1. Sr3Li3Si4Ag3TeS13 [I4/mmm]: ML-r2SCAN+rVV10 and r2SCAN hole polaron mass 1.40 m_e
2. PdClF [P4/nmm], at 300 K: ML-r2SCAN meta-GGA heat capacity weighted anharmonic linewidth percent of frequency 1.67
3. Sc4Zn2FeGa [R-3m]: ML-r2SCAN meta-GGA least unscreened plasma energy over polarisations 3.37 eV
4. RbGaAu3 [Cmcm]: ML-r2SCAN meta-GGA net magnetic moment 0.000 μB/atom